Calculated results with some random noise added

approximate r2SCAN gives interstitial Fe with charge +3 in monoclinic ZrO2 (unpaired electrons: 3) (remark: If the spin changes on the way, to 5 unpaired electrons, the barrier in r2SCAN could be as low as 2.87 eV; If the spin changes on the way, to 5 unpaired electrons, the barrier in HSE06 could be as low as 2.59 eV) a migration barrier (along [1 0 1]) of 3.06 eV.
approximate r2SCAN gives mobile interstitial S, q = +2 in YF3 (space group Pnma) (orthorhombic) a migration energy (along [0 1 0]) of 0.8 eV.
approximate HSE06 predicts that diffusing Si interstitials carrying total charge +4 in monoclinic HfO2 has a migration enthalpy (within the (1 0 0) plane) of 2.22 eV.
approximate r2SCAN predicts that Ca_i with charge +2 in bulk hexagonal BN has a migration barrier (within the (0 0 1) plane) of 0.49 eV.
approximate r2SCAN gives hafnium migration by the interstitial mechanism in ZnS (space group F-43m) (zinc-blende, charge +2) a migration energy (in all three dimensions) of 0.81 eV.
approximate r2SCAN gives Y_Ga bound to a nearest-neighbour Ga vacancy [-3] in zinc-blende GaSb (remark: The lowest form's or the saddle's largest moves, in the smaller cell and then in HSE06, add up to over 0.8 Å, so HSE06's value is less sure) a rate-limiting migration barrier (in all three dimensions) of 1.99 eV.
approximate HSE06 gives migration of interstitial W in SnO (space group P4/nmm) (tetragonal, charge +2, unpaired electrons: 2) (remark: The search reached its limit of time before it had tried every likely hop, so a lower path is likelier than usual; r2SCAN's barrier changed by +0.36 eV from the smaller supercell to the larger, so it may not be converged in the cell's size; If the spin changes on the way, to 0 unpaired electrons, the barrier in r2SCAN could be as low as 2.15 eV; If the spin changes on the way, to 0 unpaired electrons, the barrier in HSE06 could be as low as 2.08 eV) a long-range migration barrier (within the (0 0 1) plane) of 2.15 eV.
approximate r2SCAN gives interstitially diffusing H in the -1 charge state in CaF2 (fluorite-type) a migration barrier (in all three dimensions) of 0.12 eV.
approximate HSE06 gives diffusing Zr interstitials, q = +4 in TiO2 (rutile) (remark: In r2SCAN a form with the displaced host atom further from the guest, or the host further rearranged, lies up to 0.5 eV below the lowest compact form) a hopping barrier for long-range diffusion (along [0 0 1]) of 1.26 eV.
approximate r2SCAN predicts that the Ni_Be–V_Be complex in the -2 charge state in BeO (wurtzite, unpaired electrons: 2) has a kinetic barrier to long-range diffusion (within the (0 0 1) plane) of 1.47 eV.
approximate HSE06 gives interstitial Mn in charge state +3 in rutile GeO2 (unpaired electrons: 4) a migration barrier (along [0 0 1]) of 0.32 eV.
approximate HSE06 gives Mg hopping via vacancies in InP (space group F-43m) (zinc-blende, on In's site, paired with a vacancy of In, charge -4) (remark: The guest and the vacancy have formal charges of one sign, so they may repel, and be kept together only by the definition; In r2SCAN a form with the empty site further from the guest, or the host further rearranged, lies up to 0.2 eV below the lowest compact form) a migration barrier (in all three dimensions) of 1.79 eV.
approximate HSE06 gives Si_i [0] in BAs (zinc-blende) a migration barrier (in all three dimensions) of 2.18 eV.
approximate HSE06 gives interstitial B [-1] in zinc-blende GaP a long-range migration barrier (in all three dimensions) of 0.7 eV.
approximate HSE06 gives Fe migration by the interstitial mechanism in SiGe (space group F-43m) (ordered zinc-blende, charge 0, unpaired electrons: 2) (remark: The search reached its limit of time before it had tried every likely hop, so a lower path is likelier than usual) a migration energy (in all three dimensions) of 0.7 eV.
approximate r2SCAN predicts that diffusing H interstitials in charge state +1 in zinc-blende ZnSe has a migration barrier (in all three dimensions) of 0.36 eV.
approximate r2SCAN predicts that the S_N–V_N complex in charge state +2 in AlN (space group P63mc) (wurtzite) (remark: The guest and the vacancy have formal charges of one sign, so they may repel, and be kept together only by the definition) has a diffusion barrier (within the (0 0 1) plane) of 5.23 eV.
approximate r2SCAN gives interstitially diffusing O carrying total charge -2 in SiC (space group P63mc) (4H) a migration energy (within the (0 0 1) plane) of 2.78 eV.
approximate r2SCAN gives Ga on Ir moving with a neighbouring V_Ir in fcc Ir a migration barrier (in all three dimensions) of 2.17 eV.
approximate HSE06 predicts that Cu in interstitial configuration with charge +2 in zircon, ZrSiO4 (unpaired electrons: 1) has a kinetic barrier to long-range diffusion (along [0 0 1]) of 0.53 eV.
approximate r2SCAN predicts that interstitially diffusing Ru with charge +2 in ZnO (space group P63mc) (wurtzite) (remark: At the highest saddle the closed shell isn't the lowest electronic state; If the spin changes on the way, to 4 unpaired electrons, the barrier in r2SCAN in the smaller cell could be as low as 1.13 eV; If the spin changes on the way, to 2 unpaired electrons, the barrier in r2SCAN could be as low as 1.01 eV; If the spin changes on the way, to 2 unpaired electrons, the barrier in HSE06 could be as low as 1.35 eV) has a diffusion barrier (within the (0 0 1) plane) of 1.65 eV.
approximate r2SCAN predicts that the interstitial Zr atom [+1] in AlAs (zinc-blende, unpaired electrons: 3) (remark: If the spin changes on the way, to 1 unpaired electrons, the barrier in r2SCAN could be as low as 1.82 eV) has a migration energy (in all three dimensions) of 2 eV.
approximate HSE06 gives migration of interstitial As in Y3Al5O12 (space group Ia-3d) (garnet, charge -1) (remark: In r2SCAN a form with the displaced host atom further from the guest, or the host further rearranged, lies up to 0.4 eV below the lowest compact form; The lowest form's or the saddle's largest moves, in the smaller cell and then in HSE06, add up to over 0.8 Å, so HSE06's value is less sure) a long-range migration barrier (in all three dimensions) of 0.88 eV.
approximate r2SCAN predicts that C_i in hcp Co has a kinetic barrier to long-range diffusion (within the (0 0 1) plane) of 1.54 eV.
approximate r2SCAN gives migration of interstitial iron in Cu2O (space group Pn-3m) (cuprite, charge +1, unpaired electrons: 3) (remark: The search reached its limit of time before it had tried every likely hop, so a lower path is likelier than usual; The lowest form's or the saddle's largest moves, in the smaller cell and then in HSE06, add up to over 0.8 Å, so HSE06's value is less sure) a migration barrier (in all three dimensions) of 0.91 eV.
approximate r2SCAN predicts that O migration by the interstitial mechanism in TaC (space group Fm-3m) (rock-salt) has an activation energy for migration (in all three dimensions) of 1.18 eV.
approximate r2SCAN gives the N interstitial [+1] in SnO2 (rutile, unpaired electrons: 2) (remark: If the spin changes on the way, to 0 unpaired electrons, the barrier in r2SCAN could be as low as 1.06 eV; If the spin changes on the way, to 0 unpaired electrons, the barrier in HSE06 could be as low as 1.03 eV) an activation energy for migration (along [1 -1 0]) of 1.3 eV.
approximate r2SCAN gives Zn migration by the vacancy mechanism in Au (space group Fm-3m) (fcc, on Au's site, paired with a vacancy of Au) a migration enthalpy (in all three dimensions) of 0.54 eV.
approximate HSE06 predicts that Si_Y with a neighbouring V_Y with charge -2 in YOF (space group R-3m) (rhombohedral) has a migration barrier (within the (0 0 1) plane) of 2.72 eV.
approximate r2SCAN predicts that Re substituting Ru and migrating via a Ru vacancy in Ru (space group P63/mmc) (hcp) has a rate-limiting migration barrier (in all three dimensions) of 2.04 eV.
approximate HSE06 predicts that vacancy-mediated F_O (V_O partner) carrying total charge +1 in rock-salt MgO (remark: At the highest saddle the closed shell isn't the lowest electronic state) has a hopping barrier for long-range diffusion (in all three dimensions) of 4.54 eV.
approximate r2SCAN predicts that the interstitial Br atom [+1] in CdTe (zinc-blende) has an activation energy for migration (in all three dimensions) of 0.8 eV.